Surrogate-model predictions

c-indium oxide, nearest-neighbor V_O–Ca_In pair; ML-predicted HSE06; binding energy (positive if they attract) (Fermi level at the host's own trapped hole's level): 0.28 eV
alpha-quartz GeO2 (space group P3121), P on Ge's site next to S on O's site; ML-HSE06 (remark: shallow levels aren't counted); transition level above valence band (+1/-1): 4.78 eV
MgO (space group Fm-3m), Sc migration by the interstitial mechanism, rock-salt, charge +1; surrogate HSE06; migration barrier: 1.19 eV
monoclinic hafnium oxide, vacancy-mediated manganese diffusion on the hafnium sublattice, q = -1; ML-r²SCAN; migration barrier: 3.36 eV
tetragonal tin monoxide, nearest-neighbor H_i–Ag_Sn pair; ML-HSE06; binding energy (positive if they attract) (Ag_Sn(-1) + H_i(+1) → Ag_Sn–H_i(0)): 0.64 eV
zinc-blende gallium antimonide, nearest-neighbor Mn_i–Ge_Ga pair; ML-estimated HSE06; binding energy (positive if they attract) (Ge_Ga(+1) + Mn_i(0) + e⁻ → Ge_Ga–Mn_i(0)): 0.17 eV
θ-Al2O3 (space group C2/m), O on Al's site next to interstitial C; ML-predicted HSE06; binding energy (positive if they attract) (O_Al(-1) + C_i(0) → O_Al–C_i(-1)): 3.96 eV
wurtzite zinc oxide (space group #186), nearest-neighbor Te_O–N_O pair; surrogate HSE06; binding energy (positive if they attract) (between neutral defects): 0.39 eV
β-silicon nitride (space group #176), nearest-neighbor Cr_i–Zr_Si pair; surrogate HSE06; binding energy (positive if they attract) (Fermi level at the valence band's top): 0.43 eV
monoclinic gallium oxide, nearest-neighbor Cu_i–Hf_Ga pair; ML-predicted HSE06 (remark: shallow levels aren't counted); transition level above valence band (+2/0): 3.59 eV
3C-silicon carbide, vacancy-mediated tin diffusion on the silicon sublattice, q = 0; estimated r²SCAN; migration barrier: 5.53 eV
tetragonal strontium titanate, vacancy-mediated nitrogen diffusion on the oxygen sublattice, q = -1; ML-estimated r²SCAN; migration barrier: 2.15 eV
rhombohedral LaAlO3 (space group R-3c), C on O's site next to Cd on La's site; estimated HSE06 (remark: shallow levels aren't counted); transition level above valence band (-1/-2): 3.22 eV
rhombohedral lithium tantalate, vacancy-mediated sulfur diffusion on the oxygen sublattice, q = 0; ML-estimated r²SCAN; migration barrier: 3.42 eV
zinc-blende GaAs (space group F-43m), B on Ga's site next to Zr on Ga's site; ML-estimated HSE06; binding energy (positive if they attract) (between neutral defects): 0.03 eV
fcc silver, vacancy-mediated strontium diffusion on the silver sublattice; estimated r²SCAN; migration barrier: 1.05 eV
zinc-blende gallium phosphide, nitrogen interstitial migration, q = -1; estimated r²SCAN; migration barrier: 1.45 eV
α-quartz silica (space group #154), nearest-neighbor Be_Si–B_Si pair; estimated HSE06; binding energy (positive if they attract) (B_Si(-1) + Be_Si(-2) → B_Si–Be_Si(-3)): -2.03 eV
m-zirconia, nearest-neighbor V_Zr–Sr_Zr pair; ML-predicted HSE06; binding energy (positive if they attract) (between neutral defects): 1.67 eV
HfZrO4 (space group Pc), Sc on Hf's site next to Y on Zr's site, an ordered alloy; ML-HSE06; binding energy (positive if they attract) (Sc_Hf(0) + Y_Zr(0) → Sc_Hf–Y_Zr(0)): 0.87 eV
wurtzite aluminum nitride, nearest-neighbor Co_i–Hf_Al pair; estimated HSE06 (remark: shallow levels aren't counted); transition level above valence band (+3/+2): 0.96 eV
2H-MoS2 (space group P63/mmc), Zr on Mo's site next to a vacancy of Mo; estimated HSE06 (remark: shallow levels aren't counted); transition level below conduction band (0/-1): 1.42 eV
silicon-I, nearest-neighbor N_i–Au_Si pair; ML-HSE06 (remark: shallow levels aren't counted); transition level above valence band (0/-1): 0.73 eV
WC-type tantalum nitride, vacancy-mediated palladium diffusion on the nitrogen sublattice; surrogate r²SCAN; migration barrier: 4.76 eV
2H-tungsten disulfide, nearest-neighbor Y_W–Ti_W pair; surrogate HSE06 (remark: shallow levels aren't counted); transition level above valence band (-2/-3): 1.39 eV
InGaAs2 (space group P-4m2), Mn migration by the interstitial mechanism, ordered zinc-blende, charge 0; ML-estimated r²SCAN; migration barrier: 0.35 eV
fluorite-type calcium fluoride, tantalum interstitial migration, q = +5; surrogate HSE06; migration barrier: 3.3 eV
A-type lanthanum oxide, nearest-neighbor C_O–Br_O pair; ML-predicted HSE06; binding energy (positive if they attract) (between neutral defects): 2.36 eV
wurtzite gallium nitride (space group #186), nearest-neighbor Li_i–K_Ga pair; ML-predicted HSE06 (remark: shallow levels aren't counted); transition level above valence band (+1/0): 0.71 eV
sinoite (disilicon dinitride oxide), nearest-neighbor Cu_i–P_Si pair; ML-HSE06; binding energy (positive if they attract) (P_Si(-1) + Cu_i(0) → P_Si–Cu_i(-1)): 2.29 eV
rutile tin dioxide (space group #136), nearest-neighbor Sc_Sn–Br_O pair; surrogate HSE06; binding energy (positive if they attract) (Br_O(+1) + Sc_Sn(-1) → Br_O–Sc_Sn(0)): 0.83 eV
cubic Sc2O3 (space group Ia-3), vacancy of Sc next to interstitial Na; ML-estimated HSE06; binding energy (positive if they attract) (between neutral defects): 5.44 eV